Output of a DFT surrogate.

tetragonal Al4GePd (space group P4/mmm, no. 123)
functional: ML-r2SCAN
C11: 140 GPa

orthorhombic Ba2CuO5Sc (space group Cmc21, no. 36)
functional: ML-r2SCAN+rVV10 shifted to the HSE06 gap
direct absorption edge (α = 10 μm⁻¹): 2.34 eV